Q: What does ML-r2SCAN+D3 give for amorphous germanium-arsenic-selenium-sulfur (8 at.% Ge, 43 at.% As, 47 at.% Se and 2 at.% S) (remark: a learned potential made the glass)?
A: The formation energy is -0.03 eV/atom.

Q: What does ML-r2SCAN give for a-Si18Ta11.1Mg3.6O67.3 (remark: a learned potential made the glass)?
A: The formation energy is -2.93 eV/atom.

Task: estimate the ML-r2SCAN result for amorphous Mg67Si26Ta7 oxynitride with 35% N (remark: a learned potential made the glass).
Answer: formation energy -2.21 eV/atom

Q: What does ML-r2SCAN+D3 give for amorphous germanium-silicon-tellurium-sulfur (13 at.% Ge, 9 at.% Si, 15 at.% Te and 63 at.% S) (remark: a learned potential made the glass)?
A: The formation energy is -0.27 eV/atom.